Estimates from a network trained on simulations (not calculations).

| compound | symmetry | theory | interband ε2 (5 eV) |
|---|---|---|---|
| CeAu3Al7 | R-3c | ML-DFT (r2SCAN) | 7.11 |
| La₃Bi₂Sb | Immm, No. 71 | ML-r²SCAN+rVV10 | 9.4 |
| Cu2Fe3PdO8 | R-3m | ML-r²SCAN+U | 3.33 |
| SrLaRh₃ | Cmcm, No. 63 | ML-DFT (r2SCAN) | 6.01 |
| Ti₁₈Te₂Pt₃Pb₄ | P-3m1, No. 164 | ML-DFT (r2SCAN) | 9.6 |
| Mg₃Pd₂PtIn₃ | P-62m, No. 189 | ML-DFT (r2SCAN) | 4.90 |
| VRh₂Cu | Fm-3m, No. 225 | ML-DFT (r2SCAN) | 7.18 |
| Hf3TaNi2 | Fmm2 | ML-DFT (r2SCAN) | 9.0 |